Predictions of a model fitted to DFT for known or invented materials (not calculations).

Zn2MnO4 (Pca21)
functional: ML-r2SCAN+U and HSE06
index of refraction (n): 2.31

SnSr2O4 (Cmce), vacancy on the Sr sublattice, at the allowed chemical potentials that minimize its formation energy
functional: ML-r2SCAN with HSE06 band edges
remark: further charges may be stable
defect formation energy at the valence band maximum (q = -1): 4.78 eV

AuInZn4Zr3 (P3m1)
functional: ML-r²SCAN
DOS at EF with SOC: 0.396 per eV per atom

Pr3Br5F4 (P1)
functional: ML-r2SCAN+rVV10 and r2SCAN
average LO phonon energy: 30.7 meV

Ir15Ti4Hf8N3 (Pmmm)
functional: ML-r²SCAN
product of bulk resistivity and mean free path (ρ0λ) along the optimal axis: 11.1 ×10⁻¹⁶ Ω m²

Ga5FeGd (P4/mmm)
functional: ML-r²SCAN
worst-axis ρ0λ: 28.4 ×10⁻¹⁶ Ω m²

Sn2SeS (Pmc21), vacancy on the Se sublattice, at the allowed chemical potentials that minimize its formation energy
functional: ML-r2SCAN+rVV10 with HSE06 band edges
remark: further charges may be stable
defect formation energy at the valence band maximum (q = +2): 0.66 eV

MgSiO5C (P21212)
functional: ML-r²SCAN
maximum IR mode intensity: 1276 km/mol

HfGe (P63mc)
functional: ML-r²SCAN
imaginary part of the interband dielectric function at 2 eV: 19.1

GaCr3Y2O8 (P-1)
functional: ML-r²SCAN
saturation magnetization: 0.002 T

Y9C3O2NF6 (Cm)
functional: ML-r²SCAN
average volume per atom: 15.2 Å³/atom

Rh2Mg2Ge (P4/mbm)
functional: ML-r²SCAN
absorptance averaged over the solar spectrum in the opaque limit: 46.0 %

Mn5Al6Si4Ir5 (P4/mmm)
functional: ML-r²SCAN
Debye temperature: 467 K

Y3Ca (P-6m2)
functional: ML-r²SCAN
remark: probably metallic, and in good metals electrons carry most of the heat
κ_min: 0.451 W/(m·K)

Sc2P4O9 (P42/n)
functional: ML-r2SCAN+rVV10
effective mass of holes in the a–b plane: 3.9 m₀

BaNi2Ir (R3m)
functional: ML-r²SCAN
imaginary part of the interband dielectric function at 1.25 eV: 27.7

In0.1875Al0.75Ga0.0625As/In0.1875Al0.4375Ga0.375As0.8125P0.1875 on a (001) GaAs substrate
functional: ML-HSE06 with spin–orbit coupling
predicted band gap Eg of In0.1875Al0.75Ga0.0625As: 1.82 eV

Pnna GeAsSe(001) on R-3 ScCl3(0001)
functional: ML-r2SCAN+rVV10 with HSE06 band edges
Ec(GeAsSe) - Ec(ScCl3): -0.03 eV

Au6CuAl7Sr4 (P-4m2)
functional: ML-r²SCAN
reflectivity at 633 nm: 64.9 %

Au3Pd7Ag10Zr4 (P4/mmm)
functional: ML-r²SCAN
average volume per atom: 17.2 Å³/atom

PrCoAs2 (Cmcm)
functional: ML-r²SCAN
unscreened Drude ħω_p: 3.53 eV

Pt4Bi4Cu4InVO8 (I4/mmm)
functional: ML-r2SCAN+rVV10
smallest principal Drude plasma energy ħω_p: 1.03 eV

Zn3AgSc3 (C2/m)
functional: ML-r²SCAN
imaginary part of the interband dielectric function at 5 eV: 7.98

Ba2PdO6 (I4/mmm)
functional: ML-r²SCAN
lowest plasmon energy ħω_pl: 1.6 eV